compound; symmetry; functional; εs
SmTmZnS4; P1; ML-r2SCAN and r2SCAN+rVV10; 14.8
CaScHfBiSe6; Pc; ML-HSEsol; 28.2